Surrogate-model predictions for known or invented materials (not simulated directly).

Calculations on trigonal Li8FeCo3O8 (#147) with ML-r²SCAN+U yield an E_form of -1.75 eV/atom.
Calculations on a VH2/Si(110) Schottky contact, with segregated W with ML-r2SCAN yield an interface energy of 0.88 J/m2.
Calculations on the β-Al0.5In0.25Ga1.25O3/β-Al1.5Ga0.5O3 heterojunction, coherently strained to (−201)-oriented β-AlGaO3 with an ML model of a dielectric-dependent hybrid+SOC (remark: this method failed a lab check) yield a conduction band lineup (β-Al1.5Ga0.5O3 measured from β-Al0.5In0.25Ga1.25O3) of 1.04 eV.
With ML-r²SCAN with HSE06 band edges, we obtain for O vacancy in TlAs3O8 (P-3) (in the growth that favours it most) (remark: further charges may be stable) a ΔHf (EF = E_VBM + Eg/2) of 0.86 eV.
Calculations on a PtBi2/Si(111) Schottky contact with ML-r2SCAN yield an interface energy of 0.35 J/m2.
Calculations on the Sc–Pt exchange defect in trigonal Pt2Sc3 (#164) (charge: 0) with ML-r2SCAN yield a site-exchange energy for two neighboring atoms of 3.41 eV.
With ML-r²SCAN, quasi-harmonic to first order, we obtain for triclinic Ba2SrMg3Ti4O14 (#2) an αV/3 at room temperature (r2SCAN) of 10.5 ppm/°C.
Calculations on a neutral vacant Pd site in monoclinic Pd7MoSe16 (#11) (Pd-rich) with ML-r²SCAN+rVV10 yield a ΔEf of 1.61 eV.
Calculations on a-Sb7Se79S14 with ML-r²SCAN+D3 (remark: a learned potential made the glass) yield a form. energy of 0.06 eV/atom.
With an ML model of a dielectric-dependent hybrid+SOC, we obtain for SrHfO3/Ba0.5Pb0.5SnO3 on BiInO3(001) (remark: this method failed a lab check) a valence band lineup (SrHfO3 measured from Ba0.5Pb0.5SnO3) of -0.40 eV.
With ML-r²SCAN+rVV10 with HSE06 band edges, we obtain for cubic CaS(100) on top of kesterite Cu2ZnSnS4(001) a valence band lineup (CaS measured from Cu2ZnSnS4) of -1.07 eV.
Calculations on a neutral vacant O site in monoclinic O3Ba4 (#12) (O-rich) with ML-r2SCAN yield a ΔEf of 6.29 eV.